Approximate values from a learned model for known or invented materials.

Ni₆GaSb (space group Pmm2); ML-r2SCAN; spectral width of the hyperbolic regime 0.00 eV
Sc₂CrAl₃ (space group P6₃/mmc); ML-r2SCAN; spectral width of the hyperbolic regime 0.00 eV
CaNi₅P₃ (space group I-4m2); ML-r2SCAN; spectral width of the hyperbolic regime 0.00 eV
Sc₅Tc₂P₇ (space group Cmmm); ML-r2SCAN; spectral width of the hyperbolic regime 0.00 eV
Y₃Ru₂Ge (space group P4/mmm); ML-r2SCAN; spectral width of the hyperbolic regime 0.00 eV
AgZn₂Al₃ (space group Fddd); ML-r2SCAN; spectral width of the hyperbolic regime 0.00 eV
Sr₄AgAs₂ (space group R-3m); ML-r2SCAN+rVV10; spectral width of the hyperbolic regime 0.00 eV
RhZnIn₂ (space group Cmcm); ML-r2SCAN; spectral width of the hyperbolic regime 0.00 eV
In₃Cu₃Ge₃IrPt₂Rh (space group P31m); ML-r2SCAN; spectral width of the hyperbolic regime 0.00 eV
Ra₂Ca₂La₃Ag₅Pt₂ (space group C2/m); ML-r2SCAN; spectral width of the hyperbolic regime 0.00 eV
Ag₆AuCr (space group P4/mmm); ML-r2SCAN; spectral width of the hyperbolic regime 0.00 eV
Al₆VRe₆Ge₂ (space group Cmme); ML-r2SCAN; spectral width of the hyperbolic regime 0.00 eV
SrMnSb₁₂Ir₂Ru₅ (space group R3m); ML-r2SCAN; spectral width of the hyperbolic regime 0.00 eV
BaMnPdP₂ (space group I-4m2); ML-r2SCAN; spectral width of the hyperbolic regime 0.00 eV
Ba₂Pt₃Si₅ (space group Ibam); ML-r2SCAN; spectral width of the hyperbolic regime 0.00 eV
YHf₂Ni₂ (space group I4/mmm); ML-r2SCAN; spectral width of the hyperbolic regime 0.00 eV
Y₂NiAg (space group P2₁/m); ML-r2SCAN; spectral width of the hyperbolic regime 0.00 eV
Ti₃BiC (space group Cmcm); ML-r2SCAN; spectral width of the hyperbolic regime 0.00 eV
HfNbScSi (space group P-3m1); ML-r2SCAN; spectral width of the hyperbolic regime 0.00 eV
La₆GaY₂ (space group Immm); ML-r2SCAN; spectral width of the hyperbolic regime 0.00 eV
Se₂PdAgGa (space group P2₁/m); ML-r2SCAN; spectral width of the hyperbolic regime 0.00 eV
AgIn₁₂Bi₃ (space group P4/mmm); ML-r2SCAN; spectral width of the hyperbolic regime 0.00 eV
V₄ZnSiC₂ (space group P-6m2); ML-r2SCAN; spectral width of the hyperbolic regime 0.00 eV
Ca₅In₂Zn₅ (space group C2/m); ML-r2SCAN; spectral width of the hyperbolic regime 0.00 eV
Ti2PdIn (space group P4/mmm); ML-r2SCAN; spectral width of the hyperbolic regime 0.00 eV
Ag₃Po₂ (space group P2₁/m); ML-r2SCAN; spectral width of the hyperbolic regime 0.00 eV
BaCaAg₃ (space group Cmcm); ML-r2SCAN; spectral width of the hyperbolic regime 0.00 eV
Nb₆B₄P (space group Cmcm); ML-r2SCAN; spectral width of the hyperbolic regime 0.00 eV
Nd₂Ho₁₄ZnGa₇ (space group P6₃mc); ML-r2SCAN; spectral width of the hyperbolic regime 0.00 eV
Ca3Pd4Au4 (space group Immm); ML-r2SCAN; spectral width of the hyperbolic regime 0.00 eV
Sr₂Mg₂Zn₃ (space group C2/m); ML-r2SCAN; spectral width of the hyperbolic regime 0.00 eV
Ca₂Sn₄As₃ (space group I-4m2); ML-r2SCAN; spectral width of the hyperbolic regime 0.00 eV